# Properties predicted by machine learning for real and hypothetical materials

Calculations on Au69B19P12 metallic glass with ML-r²SCAN (remark: a learned potential made the glass) yield a ΔEf of 0.01 eV atom⁻¹. Calculations on a-Hf0.74Ca0.26OxNy (N/(N+O) = 0.35) with ML-r²SCAN+rVV10 (remark: a learned potential made the glass) yield a ΔEf of -2.91 eV atom⁻¹. With ML-r²SCAN+rVV10, we obtain for a-Hf0.79Al0.21O1.895 (remark: a learned potential made the glass) a ΔEf of -3.64 eV atom⁻¹. With ML-r²SCAN+rVV10, we obtain for a-Nb0.83Si0.12Ti0.05O2.415 (remark: a learned potential made the glass) a ΔEf of -2.87 eV atom⁻¹. With ML-r²SCAN+rVV10, we obtain for a-Y0.61Al0.39O1.5 (remark: a learned potential made the glass) a ΔEf of -3.62 eV atom⁻¹. Calculations on amorphous Ta64Ge21Si8W7 oxide with ML-r²SCAN+rVV10 (remark: a learned potential made the glass) yield a ΔEf of -2.70 eV atom⁻¹. With ML-r²SCAN+rVV10, we obtain for a-Si0.32Mg0.28La0.26Al0.14OxNy (N/(N+O) = 0.25) (remark: a learned potential made the glass) a ΔEf of -2.74 eV atom⁻¹. With ML-r²SCAN+rVV10, we obtain for a-Ga0.77Zn0.23O1.385 (remark: a learned potential made the glass) a ΔEf of -1.92 eV atom⁻¹. Calculations on a-Al64N20P16 with ML-r²SCAN (remark: a learned potential made the glass) yield a ΔEf of -0.54 eV atom⁻¹. Calculations on amorphous La63W37 oxynitride with 24% N with ML-r²SCAN+rVV10 (remark: a learned potential made the glass) yield a ΔEf of -2.78 eV atom⁻¹. With ML-r²SCAN+rVV10, we obtain for a-Ge29Nb19S20Sb32 (remark: a learned potential made the glass) a ΔEf of -0.17 eV atom⁻¹. With ML-r²SCAN+rVV10, we obtain for amorphous In55Sn22Ta13Ga10 oxide (remark: a learned potential made the glass) a ΔEf of -2.01 eV atom⁻¹. With ML-r²SCAN+rVV10, we obtain for amorphous Al98Ag2 oxynitride with 59% N (remark: a learned potential made the glass) a ΔEf of -2.04 eV atom⁻¹. With ML-r²SCAN+rVV10, we obtain for a-Ta0.79Lu0.21O2.29 (remark: a learned potential made the glass) a ΔEf of -3.18 eV atom⁻¹. Calculations on a-Ge14S73Sb13 with ML-r²SCAN+rVV10 (remark: a learned potential made the glass) yield a ΔEf of -0.15 eV atom⁻¹. With ML-r²SCAN+rVV10, we obtain for amorphous Zn62W38 oxide (remark: a learned potential made the glass) a ΔEf of -1.97 eV atom⁻¹.